Estimates for ideal, clean interfaces

[surrogate r2SCAN+rVV10] Bi2O2Te(112) covered by KH(110): work of separation = 0.78 J m-2